Output of a DFT surrogate for materials that may not exist (not simulated directly):

[ML-r2SCAN] AlTa₃Ge₅(201̄) slab in C2, #5: work function Φ = 4.4 eV
[ML-r2SCAN] La3SnRu in C2/m, (100) surface: work function Φ = 2.6 eV
[ML-RPBE] Ir4Au3 in C2/c, (33-1) surface: work function Φ = 5.1 eV
[ML-r2SCAN] Tm₃Y₁₂SrS₄N₁₂(131) slab in Cmmm, #65: work function Φ = 1.9 eV